Crystal	Space group	Functional	Stiffness coefficient c44 [GPa]
tetragonal PrPS₄	I4₁/acd, tetragonal	ML-r2SCAN	22.9
Ga2TeRh	P-4m2	ML-r²SCAN+rVV10 and r²SCAN	31.2
hexagonal zirconium gallium aluminum carbide Zr₄GaAlC₂	P6̄m2, hexagonal	ML-r2SCAN	91.1
monoclinic C₈H₁₆P₂N₈Ni	C2/m, monoclinic	ML-r²SCAN+rVV10	6.6
Y2PtSe4	P21/c	ML-r²SCAN+rVV10	29.1
tetragonal Ga-Rh-In-Al compound Ga₂Rh₄InAl	P4/mmm, tetragonal	ML-r2SCAN	94.0
orthorhombic Li₃La₂₈Si₇Te₁₄Se₁₁	Immm, orthorhombic	ML-r²SCAN+rVV10	34.7
rhombohedral barium rhodium germanide Ba₂RhGe₂	R3̄m, rhombohedral	ML-r²SCAN+rVV10	4.6
tetragonal Ru-Ga compound Ru₅Ga	I4mm, tetragonal	ML-r2SCAN	165.6
monoclinic yttrium titanium selenide YTi₄Se₈	C2/m, monoclinic	ML-r2SCAN	32.2
monoclinic Ba-Pd-Al compound Ba₈PdAl₂	C2/m, monoclinic	ML-r2SCAN	8.0
rhombohedral zirconium nickel aluminum phosphide Zr₃NiAl₃P₂	R3m, rhombohedral	ML-r2SCAN	94.4
monoclinic lanthanum vanadium nitride La₂V₂N₃	C2/m, monoclinic	ML-r2SCAN	83.9
SrCoO2	I-42d	ML-r²SCAN+U	36.3
monoclinic Mg-Ag-Ti compound Mg₂Ag₂Ti₃	C2/m, monoclinic	ML-r2SCAN	53.9
K2LiCrF6	Fm-3m	ML-r²SCAN+U	33.7
hexagonal potassium sodium beryllium fluoride KNaBeF₄	P6₃, hexagonal	ML-r2SCAN	17.4
hexagonal Pt-Mn compound Pt₄Mn₃	P6/mmm, hexagonal	ML-r2SCAN	69.4
tetragonal Ag₂MgSiSe₄	I4̄, tetragonal	ML-r²SCAN+rVV10	14.8
monoclinic GaB₃O₆	C2, monoclinic	ML-r2SCAN	17.1
monoclinic LuMg₂Cu₂TeAs₄	C2/c, monoclinic	ML-r²SCAN+rVV10	29.9
tetragonal barium indium molybdenum oxide Ba₂InMoO₆	I4/mmm, tetragonal	ML-r²SCAN+U	73.9
Sr4GaNi3	Pmm2	ML-r2SCAN	18.0
NiRhIr6	P4/mmm	ML-r2SCAN	230.8